Machine-learning estimates for possibly hypothetical materials (not first-principles results).

Crystal, Symmetry, Theory, Remark, Result
"InAsP (P content 25%)/ZnCdS (Zn content 56.25%) interface, pseudomorphic on CdSe(001)", -, ML-HSE06+SOC, this method failed a lab check, VBM of the first layer relative to the second layer 0.90 eV
MgHfGa6, P4/mmm, ML-r2SCAN, -, plasma energy ħω_p 6.48 eV